Machine-learning estimates, not calculations

wurtzite AlN [P63mc, #186], Sr_Al-C_Al
functional: ML-estimated HSE06 hybrid DFT
remark: shallow levels aren't counted
(0/-) charge transition level below the CBM: 1.15 eV

diamond (C), N_C-Fe_C
functional: ML-predicted HSE06 hybrid DFT
remark: shallow levels aren't counted
(0/-) charge transition level above the VBM: 3.9 eV

GaN [P63mc], Te migration by the vacancy mechanism, wurtzite, on N's site, paired with a vacancy of N, charge +2
functional: surrogate r2SCAN meta-GGA
migration barrier: 4.38 eV

zinc-blende GaAs, As_Ga-Al_Ga
functional: ML-HSE06 hybrid DFT
pair binding energy (Al_Ga[0] + As_Ga[+] ⇌ (Al_Ga-As_Ga)[+], positive if bound): 0.03 eV

orthorhombic YF3, migration of the gold interstitial, charge state +3
functional: surrogate r2SCAN meta-GGA
migration barrier: 2.01 eV

monoclinic ZrO2 [P21/c], Fe on Zr's site next to Sr on Zr's site
functional: ML-estimated HSE06 hybrid DFT
remark: shallow levels aren't counted
(+/0) charge transition level below the CBM: 4.57 eV

diamond-cubic Si, migration of the zirconium interstitial, charge state +1
functional: ML-predicted r2SCAN meta-GGA
migration barrier: 2.36 eV

InGaZnO4 [P2/m], Sn on Ga's site next to Sr on In's site, an ordered alloy
functional: estimated HSE06 hybrid DFT
pair binding energy (Sn_Ga[+] + Sr_In[0] ⇌ (Sn_Ga-Sr_In)[+], positive if bound): 0.05 eV

argutite (GeO2), Na_Ge-As_Ge
functional: ML-HSE06 hybrid DFT
remark: shallow levels aren't counted
(2+/+) charge transition level below the CBM: 3.62 eV

bixbyite Y2O3, vacancy-mediated manganese diffusion on the yttrium sublattice, charge state -3
functional: surrogate r2SCAN meta-GGA
migration barrier: 2.28 eV

CuAu-I ordered InGaAs2 [P-4m2, #115], K_Ga-Ge_Ga, an ordered alloy
functional: surrogate HSE06 hybrid DFT
remark: shallow levels aren't counted
(0/-) charge transition level above the VBM: 0.17 eV

monoclinic HfO2 [P21/c], B on Hf's site next to interstitial O
functional: ML-estimated HSE06 hybrid DFT
remark: shallow levels aren't counted
(-/3-) charge transition level above the VBM: 2.66 eV

HfZrO4 [Pc], Ag on Zr's site next to Sr on Hf's site, an ordered alloy
functional: ML-estimated HSE06 hybrid DFT
remark: shallow levels aren't counted
(3-/4-) charge transition level above the VBM: 2.1 eV

A-type La2O3, O_i-Mn_i
functional: surrogate HSE06 hybrid DFT
remark: shallow levels aren't counted
(4+/3+) charge transition level above the VBM: 1.29 eV

zircon (ZrSiO4), Cl_O-Ag_Si
functional: ML-HSE06 hybrid DFT
pair binding energy (Ag_Si[3-] + Cl_O[+] ⇌ (Ag_Si-Cl_O)[2-], positive if bound): 2.2 eV

4H-SiC [P63mc, #186], Si_i-F_C
functional: ML-estimated HSE06 hybrid DFT
pair binding energy (EF = Ev + Eg/2, positive if bound): 2.83 eV